ML estimates for known or invented materials (not simulated directly).

Al1 O3 Sb1 (R3c), Cl replacing O | ML-r2SCAN with HSE06 band edges (remark: further charges may be stable) | (1+/0) CTL above the VBM: 3.72 eV
amorphous As76La24 oxide | ML-r2SCAN (remark: a learned potential made the glass) | ΔEf: -2.25 eV atom⁻¹
ScVSbF6 (P3) | ML-HSE06 | electronic part of the relative permittivity (εel): 2.95
cation-ordered rock-salt Li3NbO4(100)/trigonal Pr2O3(0001) interface | ML-r2SCAN+rVV10 with HSE06 band edges (remark: 4f levels left out) | valence band offset Ev(Li3NbO4) − Ev(Pr2O3): -0.87 eV
RbOH·H2O (P2_1/c) | ML-r2SCAN | static dielectric constant κ: 6.6
Ni(111) on Sc2Si2O7(111) (thortveitite structure) | ML-r2SCAN+rVV10 with HSE06 band edges | n-type Schottky barrier height: 2.29 eV
Tl2CdSnS4 (I-42m) | ML-HSE06 with spin-orbit coupling where it matters, over all directions | average electron effective mass: 0.42 m₀
monoclinic LuNbO4(110) on top of tetragonal CdZnTe2(100) [zincblende (110)] | ML-r2SCAN+rVV10 (remark: this method failed a lab check) | interface separation energy: 0.49 J/m2
(001) In1 N7 Y7 surface (P4/mmm) | ML-r2SCAN | specific surface energy: 0.55 J/m2
Hf3 Ti1 (Pm-3n), Ti_Hf + Hf_Ti antisite pair, charge: 0 | ML-r2SCAN | formation energy of a pair of neighbouring anti-site defects: 0.17 eV
ScAlCO (P3m1), (10-12) surface | ML-r2SCAN+rVV10 | specific surface energy: 2.24 J/m2
As (R-3m), dilute Ag dopant | ML-r2SCAN+rVV10 | solution energy relative to the elemental solute: 1.01 eV
Cs1 Dy1 Se3 Zn1 (Cmcm) | ML-r2SCAN+rVV10 | G: 19.1 GPa
a-Ga9Sn7Te84 | ML-r2SCAN+rVV10 (remark: a learned potential made the glass) | gravimetric density: 5.72 g/cm³
CoAl on SiGe(001) | ML-r2SCAN with HSE06 band edges (remark: this method failed a lab check) | n-type Schottky barrier height: 0.64 eV
a-Al2O3/largely disordered Cd3Al interface | ML-r2SCAN (remark: a learned potential made the glass; this method failed a lab check) | gate electrode EWF: 3.78 eV
amorphous Si93P4Al3 oxide | ML-r2SCAN (remark: a learned potential made the glass) | static dielectric constant ε0: 3.85
tetragonal NiF2(100)/palmierite-type Ba3V2O8(01-12) interface | ML-r2SCAN+rVV10 with HSE06 band edges | valence band offset Ev(NiF2) − Ev(Ba3V2O8): -0.84 eV
Cs3SiTe3 (C2/m), (110) surface | ML-r2SCAN | VBM depth below vacuum: 3.34 eV
In2AlAsSe3 (P2221), (021) surface | ML-r2SCAN | specific surface energy: 0.52 J/m2
β-(Al0.75Ga0.25)2O3/β-(Al0.625Ga0.375)2O3 heterostructure, (−201) orientation, at the in-plane lattice constant of β-Al0.5Ga1.5O3 | an ML model of a dielectric-dependent hybrid+SOC (remark: this method failed a lab check) | valence band offset Ev(β-Al1.5Ga0.5O3) − Ev(β-Al1.25Ga0.75O3): -0.08 eV
cubic CoAl2O4(110)/rhombohedral KNdTe2(10-14) interface | ML-r2SCAN+rVV10 with HSE06 band edges (remark: 4f levels left out) | valence band offset Ev(CoAl2O4) − Ev(KNdTe2): -2.01 eV
body-centered cubic Ru, dilute Sn dopant | ML-r2SCAN | solution energy relative to the elemental solute: 0.36 eV
amorphous Ni72Au13B15 | ML-r2SCAN (remark: a learned potential made the glass; the modulus is about 15% above a fully relaxed glass's) | Young's modulus of elasticity: 106 GPa
K3Be2PaO6 (P-3m1) | ML-r2SCAN | electronic part of the relative permittivity (εel): 2.97
amorphous Si77Ge17La6 oxide | ML-r2SCAN+rVV10 (remark: a learned potential made the glass) | gravimetric density: 2.73 g/cm³
Ba1 Be1 O5 Yb2 (I-4) | ML-r2SCAN | static dielectric constant κ: 21.0
In0.25Al0.5625Ga0.1875N/AlN heterostructure, (10−10) orientation, at the in-plane lattice constant of GaN | ML-HSE06+SOC (remark: this method failed a lab check) | conduction band offset Ec(AlN) − Ec(In0.25Al0.5625Ga0.1875N): 1.29 eV
InAlAs (In fraction 0.6875)/InAlAs (In fraction 0.1875) heterostructure, (001) orientation, at the in-plane lattice constant of In0.375Ga0.625As | ML-HSE06+SOC (remark: this method failed a lab check) | conduction band offset Ec(In0.1875Al0.8125As) − Ec(In0.6875Al0.3125As): 0.50 eV
(100) F1 Nb1 Ni2 O9 P2 surface (P2_1) | ML-r2SCAN | VBM depth below vacuum: 7.74 eV
S1 Zn1 (P3m1), Er replacing Zn | ML-r2SCAN with HSE06 band edges (remark: further charges may be stable; 4f levels left out) | (1+/0) CTL above the VBM: 3.34 eV
a-W0.98La0.02O2.97 | ML-r2SCAN with HSE06's shift (remark: a learned potential made the glass; this method failed a lab check) | predicted E_Tauc: 3.94 eV